Machine-learning estimates, not calculations

Compound	Functional	Remark	Work of separation [J/m2]
P63/mmc Co(10-10) on I41/amd ThCl4(001)	ML-estimated r2SCAN+rVV10	this method failed a lab check: work of separation	0.85
Fm-3m Cu(110) on Pnnm CrB4(100)	ML-estimated r2SCAN+rVV10	-	3.71